Estimated by a model fitted to DFT

2H-WSe2 (space group P63/mmc), Sr on W's site next to interstitial Mn / ML-HSE06 / binding energy for n-type limit, EF = Ec (positive if bound) 1.8 eV
cubic In2O3, Mo–K complex (Mo_In–K_i) / estimated HSE06 / binding energy for Mo_In^{+3} + K_i^{+1} → (Mo_In-K_i)^{+4} (positive if bound) -0.99 eV
polar orthorhombic HfO2 (space group Pca2_1), F–Fe complex (F_O–Fe_i) / estimated HSE06 / binding energy for F_O^{+1} + Fe_i^{+2} → (F_O-Fe_i)^{+3} (positive if bound) -0.3 eV
CuAu-I ordered InGaAs2 (space group P-4m2), B–In complex (B_Ga–In_As), ordered mixed crystal / surrogate HSE06 / binding energy for B_Ga^{0} + In_As^{-1} → (B_Ga-In_As)^{-1} (positive if bound) 0.58 eV
zinc-blende GaSb, Y–Ni complex (Y_Ga–Ni_i) / surrogate HSE06 / binding energy for p-type limit, EF = Ev (positive if bound) 0.11 eV
theta-Al2O3, Ca–Co complex (Ca_Al–Co_i) / surrogate HSE06 / binding energy for Ca_Al^{-1} + Co_i^{0} → (Ca_Al-Co_i)^{-1} (positive if bound) 0.42 eV
h-BN, Al–P complex (Al_B–P_B) / ML-predicted HSE06 / binding energy for Al_B^{0} + P_B^{0} → (Al_B-P_B)^{0} (positive if bound) 0.7 eV
tetragonal GeO2, Sb–Ta complex (Sb_Ge–Ta_Ge) / ML-HSE06 / binding energy for neutral defects (positive if bound) -0.22 eV
HfZrO4 (space group Pc), Ca on Hf's site next to Y on Zr's site, an ordered alloy / estimated HSE06 / binding energy for Ca_Hf^{-2} + Y_Zr^{-1} → (Ca_Hf-Y_Zr)^{-3} (positive if bound) -0.28 eV
B1 MgO, Mn–Li complex (Mn_Mg–Li_i) / ML-estimated HSE06 / binding energy for neutral defects (positive if bound) 1.56 eV
Si2N2O (space group Cmc21), C on N's site next to S on N's site / estimated HSE06 / binding energy for C_N^{-1} + S_N^{-1} → (C_N-S_N)^{-2} (positive if bound) -0.36 eV
alpha-quartz SiO2 (space group P3221), B on Si's site next to Li on Si's site / ML-predicted HSE06 / binding energy for neutral defects (positive if bound) 2.37 eV
monoclinic ZrO2, Nb–Ti complex (Nb_Zr–Ti_Zr) / surrogate HSE06 / binding energy for Nb_Zr^{-1} + Ti_Zr^{-1} → (Nb_Zr-Ti_Zr)^{-2} (positive if bound) -0.16 eV
4H-SiC, F–Si complex (F_C–Si_i) / ML-HSE06 / binding energy for F_C^{+1} + Si_i^{+1} → (F_C-Si_i)^{+2} (positive if bound) 2.5 eV
wurtzite ZnO (space group P63mc), Ag on Zn's site next to B on Zn's site / surrogate HSE06 / binding energy for Ag_Zn^{-1} + B_Zn^{+1} → (Ag_Zn-B_Zn)^{0} (positive if bound) 0.78 eV
zinc-blende CdTe (space group F-43m), Li–vacancy complex (Li_Cd–V_Cd) / estimated HSE06 / binding energy for p-type limit, EF = Ev (positive if bound) 0.31 eV
rhombohedral perovskite LaAlO3, P–vacancy complex (P_O–V_Al) / surrogate HSE06 / binding energy for p-type limit, EF = Ev (positive if bound) 4.32 eV
2H-MoS2 (space group P6_3/mmc), Na–N complex (Na_Mo–N_i) / ML-HSE06 / binding energy for Na_Mo^{-1} + N_i^{+1} → (Na_Mo-N_i)^{0} (positive if bound) 1.6 eV
anatase TiO2 (space group I41/amd), B on Ti's site next to Mn on Ti's site / ML-estimated HSE06 / binding energy for B_Ti^{-1} + Mn_Ti^{0} → (B_Ti-Mn_Ti)^{-1} (positive if bound) 0.2 eV
β-Si3N4 (space group P6_3/m), Hf–I complex (Hf_Si–I_N) / estimated HSE06 / binding energy for Hf_Si^{0} + I_N^{+1} → (Hf_Si-I_N)^{+1} (positive if bound) 1.15 eV
zircon-type ZrSiO4, S–Zr complex (S_O–Zr_i) / ML-HSE06 / binding energy for S_O^{0} + Zr_i^{-2} → (S_O-Zr_i)^{-2} (positive if bound) 0.7 eV
C (space group Fd-3m), B on C's site next to interstitial Cl / surrogate HSE06 / binding energy for neutral defects (positive if bound) 4.89 eV
diamond cubic Si (space group Fd-3m), C on Si's site next to interstitial Be / ML-estimated HSE06 / binding energy for neutral defects (positive if bound) 0.54 eV
zinc-blende InP (space group F-43m), Li on In's site next to O on P's site / ML-HSE06 / binding energy for p-type limit, EF = Ev (positive if bound) 1.04 eV